{"formula": "ZnCdCl4", "sg": "P2/m", "xc": "ML-r2SCAN+U+rVV10", "m_h* [mₑ]": 2.13}